ML-r2SCAN gives Al3Co2La3 (space group C2/m) a plasma energy of 2.61 eV.
ML-r2SCAN+rVV10 gives the (10-1) surface of CuSn2O3 (space group Pm) a surface energy of 0.52 J m-2.
ML-r2SCAN predicts that the (101) surface of Mn2HgF6 (space group Pnnm) has an ionization potential (IP) of 5.95 eV.
ML-r2SCAN gives L21 AlNi2Ta a room-temperature resistivity of 59 μΩ·cm.
ML-HSE06 gives a (11-20)-oriented AcF10H5Mg3O2 surface (space group P3m1) (from the bulk band edges) an ionization potential (IP) of 9.22 eV.
ML-r2SCAN gives AcBiO2Se (space group P21/m) (at 300 K) a kL (no isotope scattering) of 2.84 W/m-K.
ML-r2SCAN gives Na3NbO4 (space group C2/c) a static dielectric constant κ of 10.8.
ML-r2SCAN gives a (100)-oriented Ca2Ga6O11 surface (space group P4_2/mnm) an ionization potential (IP) of 6.08 eV.
ML-r2SCAN gives Ag3DyO4 (space group P4122) (remark: 4f levels left out) an estimated E_gap of 0.06 eV.
ML-r2SCAN predicts that a film of HfCo on Si (111) has an interface energy E_int of 0.44 J m-2.
ML-r2SCAN with HSE06 band edges predicts that C on P's site in CdZnGe2P4 (space group I-4) (in the growth that favours it most) (remark: further charges may be stable) has an energy of defect formation with the Fermi level at the gap centre of 2.04 eV.
ML-r2SCAN gives SrCa2(O2)3 (space group C2/c) a high-frequency dielectric constant of 3.12.
ML-r2SCAN predicts that Ga2(CN2)3 (space group R-3c) has a high-frequency dielectric constant of 4.15.
ML-r2SCAN gives Na2O3Se2 (space group P2_1/c) (remark: without LO-TO splitting) a highest phonon wavenumber at q = 0 (without LO–TO splitting) of 811 cm^-1.
ML-r2SCAN predicts that MgN2Si (space group Pna2_1) (at 300 K) has a kL (no isotope scattering) of 61 W/m-K.
ML-r2SCAN gives OSe3SnSr3 (space group R3m) a high-frequency dielectric constant ε∞ (r2SCAN) of 6.78.
ML-r2SCAN with hybrid band edges gives amorphous Si1O0.44N1.04 on 4H-SiC (remark: a learned potential made the glass; this method failed a lab check) a conduction-band offset ΔEc (Si1O0.44N1.04 relative to 4H-SiC) of 1.95 eV.
ML-HSE06, on the structure from r2SCAN gives Ce3PuO8 (space group Cmmm) an ion-clamped dielectric constant from the HSE06 hybrid functional of 5.62.
ML-r2SCAN+rVV10 with HSE06 band edges predicts that Pm-3m ZrRh3(100) on Fm-3m MgSe(100) (remark: this method failed a lab check) has a Schottky barrier height for electrons of 0.26 eV.
ML-r2SCAN+rVV10 with HSE06 band edges gives tetragonal Ga2AsP (001) [zincblende (100)] on a trigonal SiO2 (01-11) substrate, fit 2 an Ev(Ga2AsP) - Ev(SiO2) of 3.73 eV.
ML-r2SCAN gives Al5C3N (space group P6_3mc) a direction-averaged coefficient of linear thermal expansion (CLTE) at 300 K of 5.3 ×10⁻⁶ K⁻¹.
ML-r2SCAN+rVV10 predicts that SiZnInBOx glass (Si:Zn:In:B = 70:12:12:6) (remark: a learned potential made the glass) has a formation energy per atom of -2.66 eV/atom.
an ML model of the study of a defect (r2SCAN, against HSE06's band edges, with one trapped carrier's self-interaction removed) predicts that Cl_O in O6UY2 (space group I4_1/acd) (remark: further charges may be stable) has a formation energy of the defect with the Fermi level at mid-gap, under growth conditions that favour it of 1.35 eV.
ML-r2SCAN+rVV10 gives Ba2F2Te (space group I4/mmm) (remark: without LO-TO splitting) a highest phonon wavenumber at q = 0 (without LO–TO splitting) of 250 cm^-1.
ML-r2SCAN predicts that Ba2CsIO6 (space group Fm-3m) has a formation energy of -1.87 eV/atom.
ML-r2SCAN predicts that a film of ScNiSi on SiGe (110) has an interface energy E_int of 0.78 J m-2.
ML-r2SCAN gives Bi5Cl4I4Rh3S8 (space group Cmm2) a high-frequency dielectric constant ε∞ (r2SCAN) of 9.0.
ML-r2SCAN gives O3SbTi4 (space group Cm) a shear modulus of elasticity of 55 GPa.
ML-r2SCAN predicts that Vac_O⁰ in Ac3BiO7 (space group P-1) (O-rich) has an energy of formation of 1.80 eV.
ML-r2SCAN predicts that non-crystalline Sc–Y–P (76 at.% Sc, 13 at.% Y and 11 at.% P) (remark: a learned potential made the glass; the modulus is about 15% above a fully relaxed glass's) has an elastic modulus (E) of 58 GPa.
ML-r2SCAN predicts that CuLa13Mg2Sc (space group Pmm2) has a shear modulus of elasticity of 14.8 GPa.
ML-r2SCAN gives LiO3Pa (space group R-3c) an incompressibility of 124 GPa.